Estimates for ideal, clean interfaces

Q: What does ML-predicted r²SCAN+rVV10 give for marcasite-type nickel diantimonide (101) on orthorhombic Nb5B6(010)?
A: The work of separation is 2.99 J/m².

Q: What does ML-predicted r²SCAN+rVV10 give for cubic TbHg(100) on L12 VRh3(100)?
A: The work of separation is 4.05 J/m².

Q: What does ML-predicted r²SCAN+rVV10 give for P63/mmc NbSe2(0001) on P63/mmc Na3Sb(10-10) (remark: this method failed a lab check: work of separation)?
A: The work of separation is 0.62 J/m².

Q: What does ML-predicted r²SCAN+rVV10 give for L12 VRh3(110) on cubic Cu3VS4(110) (remark: this method failed a lab check: work of separation)?
A: The work of separation is 2.85 J/m².

Task: estimate the ML-predicted r²SCAN+rVV10 result for orthorhombic Pd3B(010) on orthorhombic dicalcium silicide (001) (remark: this method failed a lab check: work of separation).
Answer: work of separation 2.35 J/m²

Task: estimate the ML-predicted r²SCAN+rVV10 result for trigonal Ni2In3(0001) on hexagonal SrAg5(0001).
Answer: work of separation 1.92 J/m²

Task: estimate the ML-predicted r²SCAN+rVV10 result for orthorhombic Ta5B6(010) on orthorhombic cobalt monoboride (110).
Answer: work of separation 4.93 J/m²

Q: What does ML-predicted r²SCAN+rVV10 give for tetragonal V8N(100) on rhombohedral copper indium oxide (11-20) (remark: this method failed a lab check: work of separation)?
A: The work of separation is 3.71 J/m².

Q: What does ML-predicted r²SCAN+rVV10 give for cubic LaRh2(100) on cubic zinc selenide (110) (remark: this method failed a lab check: work of separation)?
A: The work of separation is 1.44 J/m².

Q: What does ML-predicted r²SCAN+rVV10 give for orthorhombic Rb2Se3(010) on kesterite CZTS(001)?
A: The work of separation is 0.82 J/m².

Task: estimate the ML-predicted r²SCAN+rVV10 result for loellingite iron diarsenide (101) on cubic cobalt chromite (110).
Answer: work of separation 1.33 J/m²

Task: estimate the ML-predicted r²SCAN+rVV10 result for Pd(001) on Ti-ended TiB2(0001) (aluminium diboride structure) (remark: this method has passed no lab check, and failed one on pairs that react).
Answer: work of separation 6.08 J/m²

Task: estimate the ML-predicted r²SCAN+rVV10 result for cubic niobium-tin(100) on hexagonal nickel antimonide (10-10).
Answer: work of separation 2.71 J/m²

Task: estimate the ML-predicted r²SCAN+rVV10 result for R-3m Bi(0001) on Fm-3m Ir(111).
Answer: work of separation 1.7 J/m²

Task: estimate the ML-predicted r²SCAN+rVV10 result for C15 MgCu2(110) on cubic SiC2N4(100) (remark: this method failed a lab check: work of separation).
Answer: work of separation 0.97 J/m²

Q: What does ML-predicted r²SCAN+rVV10 give for cubic cesium lead chloride (110) on cubic zinc aluminate (110)?
A: The work of separation is 0.75 J/m².

Task: estimate the ML-predicted r²SCAN+rVV10 result for hexagonal beryllium(10-10) on cubic zirconia(111) (remark: this method failed a lab check: work of separation).
Answer: work of separation 1.02 J/m²

Task: estimate the ML-predicted r²SCAN+rVV10 result for cubic MgAu(110) on hexagonal Hf5Ge3(10-10).
Answer: work of separation 2.98 J/m²

Q: What does ML-predicted r²SCAN+rVV10 give for orthorhombic bismuth indate (100) on post-perovskite CaPtO3(010)?
A: The work of separation is 1.55 J/m².

Q: What does ML-predicted r²SCAN+rVV10 give for P63/mmc Sr(10-10) on Pm-3n Mo3Si(100)?
A: The work of separation is 2.19 J/m².

Task: estimate the ML-predicted r²SCAN+rVV10 result for cubic yttrium dodecaboride (100) on NaCl-type ThGe(100).
Answer: work of separation 2.52 J/m²

Task: estimate the ML-predicted r²SCAN+rVV10 result for monoclinic molybdenum dioxide (100) on palmierite-type Ba3P2O8(0001) (remark: this method failed a lab check: work of separation).
Answer: work of separation 0.55 J/m²

Q: What does ML-predicted r²SCAN+rVV10 give for Pnma FeB(110) on Fm-3m NaI(100) (remark: this method failed a lab check: work of separation)?
A: The work of separation is 0.3 J/m².

Task: estimate the ML-predicted r²SCAN+rVV10 result for orthorhombic barium metaplumbate (001) on orthorhombic scandium aluminate (100).
Answer: work of separation 1.61 J/m²